Learned estimates of DFT results for materials that may not exist (not calculations):

Q: What does ML-r2SCAN+rVV10 give for BaGeO3(001) (P2_12_12_1) on top of NbSi2(10-10) (P6_222) (remark: this method failed a lab check)?
A: The work of separation is 1.4 J m-2.

Task: estimate the ML-r2SCAN+rVV10 with HSE06 band edges result for Zn(0001)/baddeleyite-type HfO2(001).
Answer: φBn 1.3 eV

Q: What does ML-r2SCAN meta-GGA give for the (1 0 0) facet of monoclinic Ba6PtO5 (C2/m) (from the bulk band edges)?
A: The ionization energy is 3.2 eV.

Task: estimate the ML-r2SCAN+rVV10 result for 2L-AlSBr (remark: this method failed a lab check).
Answer: work of separation 0.19 J m-2

Q: What does ML-r2SCAN meta-GGA give for tetragonal FrCsGa2F8 (I4/mcm)?
A: The electron band mass is 0.5 m_0.

Q: What does ML-r2SCAN+rVV10 give for CuPd(110) on CaWO4(001) (scheelite structure) (remark: this method failed a lab check)?
A: The work of separation is 0.7 J m-2.

Q: What does ML-r2SCAN+rVV10 give for ZnAl2S4(110) (Fd-3m) on top of CuGaSe2(101) (I-42d) (remark: this method failed a lab check)?
A: The work of separation is 0.6 J m-2.

Task: estimate the ML-r2SCAN+rVV10 result for In26Ge49S25 glass (at.%) (remark: a learned potential made the glass).
Answer: dens. 5.1 g/cc

Task: estimate the ML-r2SCAN with HSE06 band edges result for a Li dopant on an Al site (LiAl) in cubic AlP (F-43m) (remark: further charges may be stable).
Answer: (+1/0) defect level above the top of the valence band 0.4 eV

Task: estimate the ML-r2SCAN meta-GGA result for orthorhombic Ca3MnO4 (Pca2_1).
Answer: bulk modulus 112 GPa

Q: What does ML-r2SCAN+rVV10 give for Zn(0001)/W-terminated W2B(001) (remark: this method failed a lab check)?
A: The work of separation is 3.3 J m-2.

Task: estimate the ML-r2SCAN meta-GGA result for the (2 1 0) facet of tetragonal HgZnS2 (P-4m2).
Answer: surface formation energy 0.4 J m-2